Surrogate-model predictions

Compound & Symmetry & System & Functional & Remark & Result \\
\hline
α-quartz SiO2 & - & H interstitial beside substitutional Lu on the Si sublattice & ML-estimated HSE06 & shallow levels aren't counted & +1/0 level relative to the VBM 0.94 eV \\
θ-Al2O3 & - & Be on Al's site next to Cd on Al's site & ML-HSE06 & shallow levels aren't counted & transition level above valence band (-1/-2) 1.85 eV \\
β-Ga2O3 & C2/m & titanium substituting for gallium next to a copper atom at an interstitial site & ML-estimated HSE06 & shallow levels aren't counted & ε(+3/+2) referenced to the valence band edge 1.43 eV \\
C-type Sc2O3 & - & nearest-neighbor pair of a Li_i interstitial and substitutional W on the Sc sublattice & surrogate HSE06 & shallow levels aren't counted & -1/-2 level relative to the VBM 5.29 eV \\
wurtzite AlN & - & Ga substituting for N beside a Cl atom occupying a N site & ML-HSE06 & shallow levels aren't counted & transition level above valence band (+5/+4) 0.37 eV \\
zircon, ZrSiO4 & - & nearest-neighbor pair of an extra, interstitial oxygen atom and tin replacing a zirconium atom & estimated HSE06 & shallow levels aren't counted & ε(-2/-4) referenced to the valence band edge 5.5 eV \\
HfZrO4 & Pc & Cu replacing a Hf atom paired with Na on the Zr site, an ordered alloy & estimated HSE06 & shallow levels aren't counted & transition level above valence band (-2/-3) 1.95 eV \\
monoclinic HfO2 & - & Re substituting for Hf next to C on the O sublattice & ML-predicted HSE06 & shallow levels aren't counted & E(0/-1) − E_VBM 3.4 eV \\
cubic Y2O3 & Ia-3 & Cl_O-W_Y complex & ML-HSE06 & shallow levels aren't counted & thermodynamic charge transition level (+4/+3) from the valence band 2.01 eV \\
4H-SiC & - & Cu atom at an interstitial site beside Mg on the Si site & ML-predicted HSE06 & shallow levels aren't counted & position of the 0/-1 level above the VBM 0.77 eV \\
h-BN & P63/mmc & extra, interstitial Mn atom beside F in place of one N atom & ML-predicted HSE06 & shallow levels aren't counted & +4/+2 level, VBM-referenced 0.7 eV \\
hexagonal La2O3 & - & single C atom replacing La directly beside Ti occupying one La site & ML-predicted HSE06 & shallow levels aren't counted & position of the +3/+2 level above the VBM 0.53 eV \\